Surrogate-model predictions

compound	system	method	energy gain upon Ca_Hf(0) + Fe_Hf(-1) → Ca_Hf–Fe_Hf(-1) [eV]
baddeleyite-type HfO2	substitutional iron on the hafnium sublattice beside substitutional calcium on the hafnium sublattice	surrogate HSE06	0.83